# Neural-network predictions for known or invented materials

V5Mn7O16 (P-1, No. 2) by ML-r2SCAN+rVV10 -> bulk modulus 170 GPa
LaPd2Sr5 (I4/mcm, No. 140) by ML-r2SCAN -> bulk modulus 23.4 GPa